In0.875Al0.125As0.8125Sb0.1875/AlAs0.125Sb0.875 on In0.0625Ga0.9375Sb(001) by ML-HSE06 + spin-orbit coupling (remark: this method failed a lab check) => electron barrier from the first layer into the second 1.2 eV
InAlP (In content 31.25%)/AlAsSb (Sb content 12.5%) interface, pseudomorphic on AlP0.6875Sb0.3125(001) by ML-HSE06 + spin-orbit coupling (remark: this method failed a lab check) => electron barrier from the first layer into the second 0.1 eV
In0.125Ga0.875As0.1875Sb0.8125/In0.4375Ga0.5625Sb on GaSb(001) by ML-HSE06 + spin-orbit coupling (remark: this method failed a lab check) => electron barrier from the first layer into the second 0.2 eV
InAlP (In content 62.5%)/In0.0625Al0.9375As0.4375Sb0.5625 interface, pseudomorphic on InP(001) by ML-HSE06 + spin-orbit coupling (remark: this method failed a lab check) => electron barrier from the first layer into the second 0.2 eV
InPSb (Sb content 18.75%)/In0.6875Al0.3125As0.5625P0.4375 interface, pseudomorphic on In0.375Al0.625As(001) by ML-HSE06 + spin-orbit coupling (remark: this method failed a lab check) => electron barrier from the first layer into the second 0.3 eV
Hg0.8125Mg0.1875S0.8125Te0.1875/In0.5Al0.5As on In0.0625Ga0.9375As(110) by ML-HSE06 + spin-orbit coupling (remark: this method failed a lab check) => electron barrier from the first layer into the second 1.1 eV
In0.25Ga0.75As0.6875Sb0.3125/In0.875Al0.125As on GaSb(001) by ML-HSE06 + spin-orbit coupling (remark: this method failed a lab check) => electron barrier from the first layer into the second -0.1 eV
Si/Si interface, pseudomorphic on GaAs(110) by ML-HSE06 + spin-orbit coupling (remark: this method failed a lab check) => electron barrier from the first layer into the second 0.0 eV
In0.1875Al0.5625Ga0.25As/MgS interface, pseudomorphic on GaAs(110) by ML-HSE06 + spin-orbit coupling (remark: this method failed a lab check) => electron barrier from the first layer into the second 0.2 eV
SiGe (Ge content 96.875%)/InGaP (In content 62.5%) interface, pseudomorphic on Si0.375Ge0.625(001) by ML-HSE06 + spin-orbit coupling (remark: this method failed a lab check) => electron barrier from the first layer into the second 0.0 eV
SiGe (Ge content 3.125%)/Si interface, pseudomorphic on Si0.75Ge0.25(001) by ML-HSE06 + spin-orbit coupling (remark: this method failed a lab check) => electron barrier from the first layer into the second 0.0 eV
ZnCdSe (Zn content 50%)/GaAsSb (Sb content 43.75%) interface, pseudomorphic on InP(001) by ML-HSE06 + spin-orbit coupling (remark: this method failed a lab check) => electron barrier from the first layer into the second 0.2 eV
CdSSe (Se content 62.5%)/InP interface, pseudomorphic on GaP(001) by ML-HSE06 + spin-orbit coupling (remark: this method failed a lab check) => electron barrier from the first layer into the second 0.4 eV
Si0.0625Ge0.9375/Ge on Si(001) by ML-HSE06 + spin-orbit coupling (remark: this method failed a lab check) => electron barrier from the first layer into the second 0.0 eV
GaAs0.625P0.1875Sb0.1875/In0.4375Al0.5Ga0.0625P interface, pseudomorphic on AlAs0.25P0.75(001) by ML-HSE06 + spin-orbit coupling (remark: this method failed a lab check) => electron barrier from the first layer into the second -0.2 eV
AlSb/Zn0.1875Mg0.8125Se0.5Te0.5 interface, pseudomorphic on In0.3125Ga0.6875As(110) by ML-HSE06 + spin-orbit coupling (remark: this method failed a lab check) => electron barrier from the first layer into the second 0.2 eV